Machine-learning estimates, not calculations

## film of perovskite GdScO3(001) on cubic InSb(110)
ML-r²SCAN+rVV10 results
work of separation: 0.65 J/m^2

## film of trigonal TiTe2(0001) on hexagonal Ru7B3(0001)
ML-r²SCAN+rVV10 results
work of separation: 2.3 J/m^2

## film of tetragonal V3B2(110) on B2 HoRh(110)
ML-r²SCAN+rVV10 results
work of separation: 4.04 J/m^2

## VSi2(0001)/Re(0001) interface
ML-r²SCAN+rVV10 results
remark: this method has passed no lab check, and failed one on pairs that react
work of separation: 4.92 J/m^2

## film of trigonal Co2AlSi2(0001) on orthorhombic ScGe(001)
ML-r²SCAN+rVV10 results
work of separation: 2.43 J/m^2

## film of A15 Nb3Au(100) on cubic LaRu2(110)
ML-r²SCAN+rVV10 results
work of separation: 4.32 J/m^2

## film of tetragonal Ta2Si(112) on rhombohedral Th3N4(0001)
ML-r²SCAN+rVV10 results
remark: this method failed a lab check: work of separation
work of separation: 2.37 J/m^2

## I-42d CuInTe2(001) on R-3m LaCuO2(01-12)
ML-r²SCAN+rVV10 results
work of separation: 0.47 J/m^2